# Properties predicted by machine learning

Bi4As2S (01-18) surface [R-3m] / ML-r2SCAN+D4 / specific surface energy: 0.42 J/m2
Ir4Cd3O14 (01-18) surface [R-3m] / ML-r2SCAN / specific surface energy: 1.20 J/m2
MoZn2Si (011) surface [Ama2] / ML-r2SCAN / specific surface energy: 1.68 J/m2
La9Al3Ge6Te18Ru4 (-111) surface [P-1] / ML-r2SCAN / specific surface energy: 0.61 J/m2